Estimates, from a fitted model

ML-estimated enthalpy of formation ΔH_f [eV/atom]
Ra3Al is -0.08
Pu6I11 is -1.48
GdTh6Tl6 is -0.35
BePuO3 is -3.28
K2NaPuCl6 is -2.32
SrThO3 is -3.67
Rb9Th3MnF25 is -3.54
ThO8Br3 is -0.85
Pu3Ni7B2 (space group R-3m) is -0.41
CsNp2S6 is -1.54
PaS5 is -1.04
MgPo is -0.77
KTh2As3O12 is -2.54
ThP2 is -1.24
PuIn (space group Cmcm) is -0.52
U3TmFe4O15 is -2.81
ZnPuS3 is -1.54
Y2.77Th0.23Fe5O12 is -2.60
U2SiAg4O10 is -2.17
Pu5Pt4 (space group Pnma) is -0.98
Ni3U7 is -0.12
PuSb4Se2S6 is -0.61
AcOF is -4.19
Th17Cu4 (space group F-43m) is -0.10
U1.1Ti1.9O6 is -3.46
UFeS4 is -1.12
PaF5 is -3.88
ThSiSe4 is -1.28
Pu3Ni22 is -0.18
Pu2In is -0.43
Ba2USe0.1S5.9 is -1.78
UBr2O is -2.49